These calculated values have been blurred a little, so none is exact

## m-HfO2, carbon replacing oxygen complexed with an oxygen vacancy defect (C_O–Vac_O)
approximate HSE06 hybrid DFT results
remark: C_O–v_O(+8) may not be converged; the host may rearrange around C_O(+6); C_O(+6) may not be converged
pair binding energy ((C_O–Vac_O)^{8+} from C_O^{6+} + Vac_O^{2+}, energy cost of separating the pair): -2.19 eV

## GaN, boron replacing gallium complexed with iron replacing gallium (B_Ga–Fe_Ga)
approximate HSE06 hybrid DFT results
pair binding energy ((B_Ga–Fe_Ga)^{-} from B_Ga^{0} + Fe_Ga^{-}, energy cost of separating the pair): 0.45 eV

## 4H-CSi, gallium replacing silicon complexed with magnesium replacing silicon (Ga_Si–Mg_Si)
approximate HSE06 hybrid DFT results
pair binding energy (Fermi energy at the valence band edge, energy cost of separating the pair): 0.12 eV